Machine-learning estimates, not calculations

estimated r2SCAN+rVV10 run on P-3m1 Tm2O2S(0001) on F-43m BP(100) finished: interfacial work of separation = 2.15 J m-2
estimated r2SCAN+rVV10 run on Fm-3m ThGe(100) on Pm-3m YB6(110) finished: interfacial work of separation = 2.24 J m-2
estimated r2SCAN+rVV10 run on Fm-3m Rh(100) on I41/amd BaCu2O2(100) (remark: this method failed a lab check: work of separation) finished: interfacial work of separation = 1.81 J m-2
estimated r2SCAN+rVV10 run on CsPbF3(100) [Pm-3m]/BaI2(100) [Pnma] finished: interfacial work of separation = 0.22 J m-2